{"formula": "Hf2Cu2Al", "sg": "C2/m", "xc": "ML-r²SCAN", "unscreened Drude plasma energy [eV]": 3.32}
{"formula": "HfFe3Cu15", "sg": "#5", "xc": "ML-r²SCAN", "unscreened Drude plasma energy [eV]": 3.06}
{"formula": "SrNiPt3", "sg": "I4mm", "xc": "ML-r²SCAN", "unscreened Drude plasma energy [eV]": 3.47}
{"formula": "CaAg7Al5", "sg": "Imm2", "xc": "ML-r²SCAN", "unscreened Drude plasma energy [eV]": 4.34}
{"formula": "ReZn4", "sg": "#166", "xc": "ML-r²SCAN+rVV10", "unscreened Drude plasma energy [eV]": 4.78}
{"formula": "SrGaCuRuPt", "sg": "P4/nmm", "xc": "ML-r²SCAN", "unscreened Drude plasma energy [eV]": 3.87}
{"formula": "InYSiS", "sg": "#160", "xc": "ML-r²SCAN", "unscreened Drude plasma energy [eV]": 2.16}
{"formula": "La2Ir3NiSi4", "sg": "#115", "xc": "ML-r²SCAN", "unscreened Drude plasma energy [eV]": 3.79}
{"formula": "SiZn8Ga2", "sg": "#15", "xc": "ML-r²SCAN", "unscreened Drude plasma energy [eV]": 6.43}
{"formula": "VNiCo2", "sg": "#123", "xc": "ML-r²SCAN", "unscreened Drude plasma energy [eV]": 3.80}
{"formula": "Sc2AuZn3", "sg": "#69", "xc": "ML-r²SCAN", "unscreened Drude plasma energy [eV]": 4.59}
{"formula": "YbHo5Tl2Bi2P5", "sg": "#64", "xc": "ML-r²SCAN+rVV10", "unscreened Drude plasma energy [eV]": 2.31}
{"formula": "Ag3ZnGe5", "sg": "#15", "xc": "ML-r²SCAN", "unscreened Drude plasma energy [eV]": 4.26}
{"formula": "Ti3NbB4", "sg": "#6", "xc": "ML-r²SCAN", "unscreened Drude plasma energy [eV]": 4.14}
{"formula": "PtAg2Si2", "sg": "#8", "xc": "ML-r²SCAN", "unscreened Drude plasma energy [eV]": 4.27}
{"formula": "CaGa2Bi2", "sg": "#166", "xc": "ML-r²SCAN+rVV10", "unscreened Drude plasma energy [eV]": 1.77}
{"formula": "Sr3Au9In2", "sg": "#71", "xc": "ML-r²SCAN", "unscreened Drude plasma energy [eV]": 4.37}
{"formula": "Ta2Nb14Ag7Ge8Au", "sg": "#8", "xc": "ML-r²SCAN", "unscreened Drude plasma energy [eV]": 2.33}
{"formula": "Ta6Pb2B", "sg": "#189", "xc": "ML-r²SCAN", "unscreened Drude plasma energy [eV]": 2.99}
{"formula": "Zr3Ni2Si4", "sg": "#12", "xc": "ML-r²SCAN", "unscreened Drude plasma energy [eV]": 2.81}
{"formula": "Ba4Zn2Ga4Cu9Pd", "sg": "#1", "xc": "ML-r²SCAN", "unscreened Drude plasma energy [eV]": 3.33}
{"formula": "MgNbVAu11", "sg": "#12", "xc": "ML-r²SCAN", "unscreened Drude plasma energy [eV]": 3.04}
{"formula": "Zr3Sc2CuNi6", "sg": "#194", "xc": "ML-r²SCAN", "unscreened Drude plasma energy [eV]": 2.95}
{"formula": "La2NbMn4Ge3", "sg": "#160", "xc": "ML-r²SCAN", "unscreened Drude plasma energy [eV]": 1.75}